Estimated by a model fitted to DFT

ML-estimated HSE06 predicts that N substituting for O beside an In_Al substitution in θ-Al2O3 has a binding energy of the pair in charge state 0 of 0.05 eV.
ML-predicted HSE06 gives the Al_Mg-Ge_Mg pair in rock-salt MgO a binding energy with the Fermi level at the conduction band's bottom of 1.24 eV.
surrogate HSE06 predicts that the first-neighbour pair formed by Zn occupying one Si site and As occupying one N site in β-Si3N4 has a binding energy (positive if they attract) (between neutral defects) of 3.26 eV.
ML-HSE06 predicts that substitutional Mo on the B sublattice beside Mo in place of one B atom in h-BN has a binding energy of the pair in charge state +1 of 1.18 eV.
ML-predicted HSE06 predicts that Ba on Si's site next to Zn on Si's site in low quartz (SiO2) has a neutral-state association energy of 3.17 eV.
estimated HSE06 predicts that the Al_Ga-Lu_Ga pair in β-Ga2O3 in C2/m has an energy gain upon Al_Ga(0) + Lu_Ga(0) → Al_Ga–Lu_Ga(0) of 0.02 eV.
surrogate HSE06 gives a nearest-neighbor pair of interstitial fluorine and a C_O substitution in hexagonal La2O3 a charge-neutral pair binding energy of 3.18 eV.
ML-HSE06 gives Be substituting for Si next to Se replacing an O atom in orthorhombic Si2N2O a binding energy for Be_Si(+1) + Se_O(+2) → Be_Si–Se_O(+3) of 4.86 eV.
ML-predicted HSE06 gives the Sn_Ga-Sr_Ga pair in crystalline InGaZnO4, with Ga and Zn ordered in rows a binding energy (positive if they attract) (between neutral defects) of 2.66 eV.
surrogate HSE06 gives Sr occupying one Hf site immediately neighbouring one W atom in place of a host Hf atom in HfZrO4 in Pc (an ordered alloy) a binding energy associated with Sr_Hf(-2) + W_Hf(+1) → Sr_Hf–W_Hf(-1) of 0.55 eV.
ML-estimated HSE06 predicts that Al replacing a Si atom next to a Mn interstitial in silicon has a binding energy (positive if they attract) (Al_Si(-1) + Mn_i(+1) → Al_Si–Mn_i(0)) of 0.73 eV.
ML-estimated HSE06 gives a complex of As in place of one N atom and an extra, interstitial C atom in wurtzite AlN an equilibrium binding energy at the conduction band's bottom of 0.49 eV.
estimated HSE06 gives a H interstitial beside a N atom occupying a Ge site in zinc-blende SiGe (an ordered alloy) a binding energy with pair and constituents neutral of 2.28 eV.
surrogate HSE06 gives a complex of interstitial Be and Cu at an interstitial site at nearest-neighbour separation in zinc-blende GaAs in F-43m a complex binding energy for total charge +1 of 0.79 eV.
estimated HSE06 predicts that the Al_Sn-B_Sn complex in rutile SnO2 in P42/mnm has a charge-neutral pair binding energy of 1 eV.
ML-estimated HSE06 predicts that the Nb_Zn-N_i pair in B4 ZnO has a binding energy with pair and constituents neutral of 2.18 eV.
ML-predicted HSE06 predicts that La on Mo's site next to a vacancy of S in bulk 2H-MoS2 has a binding energy (positive if they attract) (La_Mo(+1) + v_S(0) → La_Mo–v_S(+1)) of 1.41 eV.
ML-HSE06 predicts that a Mn atom at an interstitial site beside As at an O site in tetragonal SnO has a binding energy (positive if they attract) (As_O(-1) + Mn_i(+3) → As_O–Mn_i(+2)) of 1.13 eV.
ML-HSE06 predicts that a complex of Ba in place of one Zn atom and Mn replacing a Zn atom in zinc-blende ZnSe in F-43m has an association energy for Ba_Zn(0) + Mn_Zn(+1) → Ba_Zn–Mn_Zn(+1) of 0.25 eV.
ML-HSE06 predicts that the La-on-B substitution with the C_B substitutional defect as its nearest neighbour in cubic BAs in F-43m has a binding energy (positive if they attract) (between neutral defects) of 0.44 eV.
estimated HSE06 gives Sc on Hf's site next to interstitial Ni in monoclinic HfO2 a binding energy (positive if they attract) (between neutral defects) of 3.34 eV.
ML-HSE06 predicts that Cl on C's site next to interstitial Fe in 4H-SiC has a binding energy associated with Cl_C(+2) + Fe_i(0) → Cl_C–Fe_i(+2) of 0.58 eV.
ML-HSE06 gives a Ta atom occupying a W site beside La on the W site in 2H-WSe2 in P63/mmc a charge-conserving binding energy for La_W(-1) + Ta_W(-1) → La_W–Ta_W(-2) of -0.38 eV.
surrogate HSE06 gives the 1NN complex of F at an interstitial site with Mn at an interstitial site in alpha-Ge a binding energy in the neutral charge state of 1.36 eV.
ML-estimated HSE06 predicts that the nearest-neighbour pair of S substituting for P and the Ca-on-In substitution in zinc-blende InP in F-43m has a binding energy (attraction positive) for Ca_In(-1) + S_P(+1) → Ca_In–S_P(0) of 0.64 eV.
ML-predicted HSE06 predicts that the O_i defect with substitutional B on the C site as its nearest neighbour in diamond has an energy released by the reaction B_C(-1) + O_i(0) → B_C–O_i(-1) of 0.28 eV.
surrogate HSE06 predicts that In on the Hf sublattice as a nearest neighbour of Ta substituting for Si in hafnon, HfSiO4 has a binding energy (positive if they attract) (between neutral defects) of 5.66 eV.
ML-predicted HSE06 predicts that a nearest-neighbor pair of a missing O atom and substitutional Cl on the O sublattice in anatase TiO2 has a binding energy of the pair in charge state +3 of 0.1 eV.
estimated HSE06 gives a Sc atom occupying an In site beside a N atom occupying an O site in bixbyite In2O3 in Ia-3 a pair binding energy (N_O(-1) + Sc_In(0) → N_O–Sc_In(-1)) of -0.23 eV.
estimated HSE06 gives the Ag_Al-C_As pair in cubic AlAs an energy lowering upon pairing, Ag_Al(-2) + C_As(-1) → Ag_Al–C_As(-3) of -0.8 eV.
ML-HSE06 predicts that the nearest-neighbour configuration of Ga occupying one La site and the Li-on-Al substitution in rhombohedral LaAlO3 has a binding energy (positive if they attract) (between neutral defects) of 0.84 eV.
ML-predicted HSE06 predicts that Sb on Ga's site next to Ta on Ga's site in wurtzite GaN has an energy released by the reaction Sb_Ga(+2) + Ta_Ga(0) + e⁻ → Sb_Ga–Ta_Ga(+1) of 0.44 eV.